Machine-learning estimates, not calculations

{"compound": "monoclinic HfO2", "space_group": "P21/c", "system": "Nb on Hf's site next to Nb on Hf's site", "method": "ML-HSE", "complex binding energy (energy cost of separating the pair) for (Nb_{Hf}-Nb_{Hf})•• from Nb_{Hf}• + Nb_{Hf}• [eV]": -0.13}
{"compound": "4H-SiC", "space_group": "P63mc", "system": "Bi on Si's site next to interstitial H", "method": "ML-HSE", "complex binding energy (energy cost of separating the pair) for neutral pair from neutral constituents [eV]": 2.42}